Machine-learning estimates for real and hypothetical materials (not calculations):

When the Sb self-interstitial (Sbᵢ) in tetragonal TlSbS₃ (P4₁2₁2, #92) (under the most favorable growth conditions for the defect) is calculated with ML-r²SCAN with HSE06 band edges (remark: further charges may be stable), the formation energy with Fermi level in mid gap is 0.96 eV. We ran ML-r²SCAN with HSE06 band edges on Cl at the O position (ClO) in tetragonal scandium(III) phosphate (I4̄, #82) (under the most favorable growth conditions for the defect) (remark: further charges may be stable) and found that its formation energy with Fermi level in mid gap is 1.63 eV. When the Se self-interstitial (Seᵢ) in cubic barium monoselenide (Fm3̄m, #225) (under the most favorable growth conditions for the defect) is calculated with ML-r²SCAN+rVV10 with HSE06 band edges (remark: further charges may be stable), the formation energy with Fermi level in mid gap is 1.40 eV. When F at the O position (FO) in monoclinic strontium selenite (P2₁/m, #11) (under the most favorable growth conditions for the defect) is calculated with ML-r²SCAN with HSE06 band edges (remark: further charges may be stable), the formation energy with Fermi level in mid gap is 1.48 eV. We ran ML-r²SCAN+rVV10 with HSE06 band edges on a Sn antisite on the Cd site (SnCd) in monoclinic SnCdSbP (Cc, #9) (under the most favorable growth conditions for the defect) (remark: further charges may be stable) and found that its formation energy with Fermi level in mid gap is 0.69 eV. We ran ML-r²SCAN with HSE06 band edges on an Y antisite on the Ga site (YGa) in tetragonal YGaN₂ (I4̄2d, #122) (under the most favorable growth conditions for the defect) (remark: further charges may be stable) and found that its formation energy with Fermi level in mid gap is 1.19 eV. When Ni at the Al position (NiAl) in cubic Al₂In₆PtO₉ (Fm3̄m, #225) (under the most favorable growth conditions for the defect) is calculated with ML-r²SCAN with HSE06 band edges (remark: further charges may be stable), the formation energy with Fermi level in mid gap is 1.68 eV. When the Sc self-interstitial (Scᵢ) in orthorhombic ScGdRb₂O₄ (Pbcn, #60) (under the most favorable growth conditions for the defect) is calculated with ML-r²SCAN with HSE06 band edges (remark: further charges may be stable), the formation energy with Fermi level in mid gap is 2.92 eV. When Cu at an interstitial site (Cuᵢ) in orthorhombic calcium metagermanate (Pnma, #62) is calculated with an ML model of the study of a defect (r²SCAN, against HSE06's band edges, with one trapped carrier's self-interaction removed) (remark: further charges may be stable), the defect's formation energy in mid-gap, under the growth that favours it is 3.55 eV. We ran ML-r²SCAN+rVV10 with HSE06 band edges on Be on Ba's site in BeBaSe2 (P3m1) (in the growth that favours it most) (remark: further charges may be stable) and found that its formation energy with Fermi level in mid gap is 1.32 eV. When Zr on Sm's site in SmBi2O4Br (P4/mmm) is calculated with an ML model of the study of a defect (r²SCAN, against HSE06's band edges, with one trapped carrier's self-interaction removed) (remark: further charges may be stable), the defect's formation energy in mid-gap, under the growth that favours it is -0.55 eV. We ran an ML model of the study of a defect (r²SCAN, against HSE06's band edges) on H at an interstitial site (Hᵢ) in trigonal Tl₄GeS₄ (P3, #143) (remark: further charges may be stable) and found that its defect's formation energy in mid-gap, under the growth that favours it is 1.06 eV.